Compound & Symmetry & System & Functional & Ionisation energy [eV] \\
\hline
Au$_3$BaS$_5$Si$_3$ & Cc, no. 9 & (010) slab & ML-r2SCAN & 5.34 \\